formula & symmetry & method & CBM effective mass [m₀] \\
\hline
Rb$_2$IBr & Cc & ML-r²SCAN+rVV10 & 0.4 \\
SrNiPaSe$_3$ & Cmcm & ML-r2SCAN & 4 \\